| compound | method | work of separation without relaxation [J m⁻²] |
|---|---|---|
| Ag(110)/1L WSi₂N₄ junction | ML-r²SCAN+rVV10 | 0.43 |
| Pt(110)/1L MoSi₂N₄ junction | ML-r²SCAN+rVV10 | 0.72 |